Estimates, from a fitted model

# ML-estimated bulk modulus [gigapascals]
Hf3TaMn8Bi2Pd2, 120
S0.52Ru0.48, 190
holmium barium oxide HoBaO3, 120
intermetallic NiAu2, 170
Na2PrSmPtO6, 110
nickel molybdenum oxide Ni4MoO6, 170
La2AlC, 62
tetragonal manganese aluminum hydride MnAl2H8 [P-4n2, tetragonal], 29